At the ML-r2SCAN+rVV10 with HSE06 band edges level, niobium(110) [Im-3m] deposited on calcium zirconate (010) [Pnma], lattice match 2 (remark: this method failed a lab check) shows an electron barrier of 1.45 eV.